ML estimates for materials that may not exist (not calculations)

compound; symmetry; system; method; remark; result
W (110) on a Sr-terminated SrHfO₃ (010) substrate; -; -; ML-r2SCAN+rVV10 with HSE06 band edges; -; n-type Schottky barrier height 1.6 eV
film of TiC on diamond (111); -; -; ML-r2SCAN meta-GGA; -; interfacial energy σ 2.8 J/m2
CaAlTaO5; C2/c; Fe on Ca's site; ML-r2SCAN with HSE06 band edges; further charges may be stable; (+1/0) charge transition level above the VBM 2.7 eV
Ru₂SO₆; P1, no. 1; -; ML-r2SCAN meta-GGA; -; room-temperature resistivity 56 μΩ-cm
amorphous Hf71Cu29 oxide; -; -; ML-r2SCAN with HSE06's shift; "a learned potential made the glass; this method failed a lab check"; predicted Tauc bandgap E_g 4.3 eV
Fe₆₂Nb₁₅B₂₃ metallic glass (at.%); -; -; ML-r2SCAN meta-GGA; "a learned potential made the glass; the modulus is about 15% above a fully relaxed glass's"; elastic modulus 177 GPa
Ba₂Li₂LaScS₂₂; P4̄m2, no. 115; -; ML-r2SCAN meta-GGA; -; electron effective mass m* 1.8 m₀
Cs2SnP2Se6; P21/c; (031) surface; ML-r2SCAN+rVV10; -; ionization potential 4.7 eV